compound & symmetry & case & method & remark & result \\
\hline
Cu$_3$NbSe$_4$ & P-43m, no. 215 & Nb vacancy defect (VNb) & ML-HSE06 & further charges may be stable & E(0/−1) - E$_{VBM}$ 0.86 eV \\
Al2GeO5 & Pnnm & O vacancy & ML-r²SCAN with HSE06 band edges & further charges may be stable & E(+1/0) - E$_{VBM}$ 2.70 eV \\
Al$_6$Bi$_{22}$Co$_{72}$ glass & - & - & ML-r2SCAN & a learned potential made the glass & dens. 9.38 g/cc \\
Pb$_3$In(BO$_3$)$_3$ & R-3, no. 148 & neutral In vacancy defect (VIn), indium chemical potential at its upper limit & ML-r2SCAN & - & formation enthalpy 8.15 eV \\
K$_2$MoOCl$_5$ & Pnma, no. 62 & O vacancy defect (VO), under the most favorable growth conditions for the defect & ML-r²SCAN with HSE06 band edges & further charges may be stable & formation energy (E$_F$ = E$_g$/2) 1.20 eV \\
La$_5$Sc$_2$Si(112) surface & I4/mcm, no. 140 & - & ML-r2SCAN & - & surface formation energy 0.87 J/m2 \\
Cs$_3$KSb$_4$O$_{11}$ & P-3m1, no. 164 & - & ML-r²SCANh & without LO-TO splitting & highest optical phonon frequency at Γ 816 cm^-1 \\
Fm-3m MgO(100) on I-42m Cu2ZnGeS4(001) & - & - & ML-r²SCAN+rVV10 with HSE06 band edges & - & valence band offset ΔE$_v$ (positive if lower in Cu$_2$ZnGeS$_4$) -1.89 eV \\